Estimates for ideal, clean interfaces

- Pm-3m MgPd(111) on Pm-3m VRh3(111): surrogate r2SCAN+rVV10 work of separation 3.32 J/m²
- Pm-3m YPt3(100) on I4/mcm V5Si3(100): surrogate r2SCAN+rVV10 work of separation 5.12 J/m²
- tungsten(111) [Im-3m] deposited on Ba3SnO(111) [Pm-3m]: surrogate r2SCAN+rVV10 work of separation 2.26 J/m²
- titanium ditelluride (0001) [P-3m1] deposited on LuPd(110) [Pm-3m]: surrogate r2SCAN+rVV10 work of separation 1.69 J/m²
- lead(001) coating on osmium diboride (210): surrogate r2SCAN+rVV10 (remark: this method has passed no lab check, and failed one on pairs that react) work of separation 1.54 J/m²
- VRh3(110) [Pm-3m] deposited on VNi3(101) [I4/mmm]: surrogate r2SCAN+rVV10 work of separation 5.4 J/m²
- tantalum nitride (10-10) [P-62m] deposited on CoGa(111) [Pm-3m]: surrogate r2SCAN+rVV10 work of separation 4.13 J/m²
- C2/c Nb2O5(100) on Pnna BiNbO4(010): surrogate r2SCAN+rVV10 work of separation 0.87 J/m²
- scandium(0001) coating on molybdenum disilicide (110): surrogate r2SCAN+rVV10 (remark: this method has passed no lab check, and failed one on pairs that react) work of separation 3.49 J/m²
- Pm-3m AuZn(111) on Pm-3m Ti3InN(111): surrogate r2SCAN+rVV10 work of separation 2.87 J/m²
- Fm-3m Yb(111) on P4/mbm Hf3Ge2(110): surrogate r2SCAN+rVV10 work of separation 2.71 J/m²
- TiW(110) [Fd-3m] [bcc (110)] deposited on yttrium scandate (100) [Pnma]: surrogate r2SCAN+rVV10 (remark: this method failed a lab check: work of separation) work of separation 2.18 J/m²
- strontium(001) coating on TiSi-terminated pentatitanium trisilicide (0001): surrogate r2SCAN+rVV10 (remark: this method has passed no lab check, and failed one on pairs that react) work of separation 1.74 J/m²
- LaCuO2(01-12) [R-3m] deposited on bismuth vanadate (110) [C2/c]: surrogate r2SCAN+rVV10 work of separation 1.01 J/m²
- cesium bromide (110) [Pm-3m] deposited on germanium monosulfide (100) [Pnma]: surrogate r2SCAN+rVV10 work of separation 0.29 J/m²
- vanadium(100) [Im-3m] deposited on RbLuS2(0001) [R-3m]: surrogate r2SCAN+rVV10 (remark: this method failed a lab check: work of separation) work of separation 0.28 J/m²
- indium(101) [I4/mmm] deposited on hafnium oxide (100) [Pca21]: surrogate r2SCAN+rVV10 (remark: this method failed a lab check: work of separation) work of separation 0.54 J/m²
- tin monoxide (001) [P4/nmm] deposited on lanthanum ferrite (100) [Pnma]: surrogate r2SCAN+rVV10 work of separation 0.48 J/m²
- Pm-3m Na3OCl(110) on F-43m CdSe(110): surrogate r2SCAN+rVV10 work of separation 0.98 J/m²
- barium fluoride (111) [Fm-3m] deposited on magnesium telluride (10-10) [P63mc]: surrogate r2SCAN+rVV10 work of separation 0.81 J/m²
- silica(001) [I-42d] deposited on copper niobium sulfide (100) [P-43m]: surrogate r2SCAN+rVV10 work of separation 0.78 J/m²
- nickel(111) coating on vanadium carbide (001): surrogate r2SCAN+rVV10 (remark: this method has passed no lab check, and failed one on pairs that react) work of separation 3.45 J/m²
- Pm-3m LiTl(110) on I-4 ZnGa2S4(100): surrogate r2SCAN+rVV10 (remark: this method failed a lab check: work of separation) work of separation 0.94 J/m²
- Fd-3m ZnGa2O4(100) on P4/nmm PbClF(001): surrogate r2SCAN+rVV10 work of separation 0.93 J/m²
- lithium(110) coating on Al-terminated aluminum diboride (0001): surrogate r2SCAN+rVV10 (remark: this method has passed no lab check, and failed one on pairs that react) work of separation 1.55 J/m²
- Fm-3m TaN(100) on Fm-3m ScSe(100): surrogate r2SCAN+rVV10 work of separation 1.19 J/m²
- Sb2Te(0001) [P-3m1] deposited on germanium monosulfide (100) [Pnma]: surrogate r2SCAN+rVV10 (remark: this method failed a lab check: work of separation) work of separation 0.32 J/m²
- Fm-3m NdTe(100) on Pm-3m ScRh3(100): surrogate r2SCAN+rVV10 work of separation 2.85 J/m²
- dirhodium phosphide (111) [Fm-3m] deposited on Sr4P2O(110) [I4/mmm]: surrogate r2SCAN+rVV10 (remark: this method failed a lab check: work of separation) work of separation 1.09 J/m²
- ruthenium(0001) coating on tungsten disilicide (101): surrogate r2SCAN+rVV10 (remark: this method has passed no lab check, and failed one on pairs that react) work of separation 4.6 J/m²
- F-43m SiC(110) on R-3m Ca2AsI(0001): surrogate r2SCAN+rVV10 work of separation 0.38 J/m²
- strontium(001) coating on cobalt disilicide (110): surrogate r2SCAN+rVV10 (remark: this method has passed no lab check, and failed one on pairs that react) work of separation 1.88 J/m²